Surrogate-model predictions

With ML-estimated HSE06, we obtain for the (Cr_i + Sb_Al) complex in alpha-Al2O3 a pair binding energy (positive means attraction) for (Sb_Al–Cr_i)^{3+} from Sb_Al^{2+} + Cr_i^{+} of -0.7 eV.
Calculations on Br on O's site next to a vacancy of O in HfO2 (Pca21) with ML-predicted HSE06 yield a pair binding energy (positive means attraction) for (Br_O–V_O)^{-} from Br_O^{-} + V_O^{0} of 0.95 eV.
With ML-HSE06, we obtain for the (In_Si + B_C) complex in 4H-SiC a pair binding energy (positive means attraction) for (B_C–In_Si)^{-} from B_C^{0} + In_Si^{-} of 0.63 eV.
With surrogate HSE06, we obtain for the (Cu_i + Mg_Ga) complex in wurtzite GaN a pair binding energy (positive means attraction) for (Mg_Ga–Cu_i)^{0} from Mg_Ga^{-} + Cu_i^{+} of 0.88 eV.